A fitted model's guesses for possibly hypothetical materials.

| Crystal | Space group | Theory | Bulk modulus K [GPa] |
|---|---|---|---|
| Mg$_3$Zn$_4$Cd$_6$Te$_{10}$Se$_3$ | Pmmn, no. 59 | ML-r2SCAN+rVV10 | 44.3 |